Estimates, from a fitted model

For each compound: ML-estimated atomic volume [Å³]; ML-estimated thermal conductivity [W/m·K]; ML-estimated shear modulus [GPa]; ML-estimated volume modulus [GPa]
CCoPO4, 12.0 3.2 36 65
Zn0.7Hg0.3O, 12.8 3.8 28 110